Crystal & Symmetry & Functional & ΔE$_f$ [eV atom⁻¹] \\
\hline
orthorhombic BaCd$_2$Si$_2$Sn$_6$O$_{13}$ & Immm & ML-r2SCAN & -1.91 \\